Machine-learning estimates, not calculations

monoclinic HfO2 (#14), Cr_i-Ta_Hf by estimated HSE06 => complex binding energy (energy cost of separating the pair) for (Ta_Hf–Cr_i)^{2-} formed from Ta_Hf^{-} + Cr_i^{-} 0.4 eV
zinc-blende Si0.5Ge0.5, V_Si-Mg_Ge, chemically ordered alloy by ML-HSE06 => complex binding energy (energy cost of separating the pair) for (Mg_Ge–V_Si)^{-} formed from Mg_Ge^{2-} + V_Si^{+} 1.8 eV
tetragonal SrTiO3 (I4/mcm), Ca on Sr's site next to interstitial Ni by ML-estimated HSE06 => complex binding energy (energy cost of separating the pair) for (Ca_Sr–Ni_i)^{2+} formed from Ca_Sr^{0} + Ni_i^{2+} 0.08 eV
2H-WS2 (#194), Li_W-Al_W by surrogate HSE06 (remark: shallow levels aren't counted) => (3-/2-) charge transition level below the CBM 0.54 eV